At the ML-r2SCAN level, monoclinic La₉Y₃Fe₄P₁₂ (space group C2/m) shows a magnetisation of 0.006 T.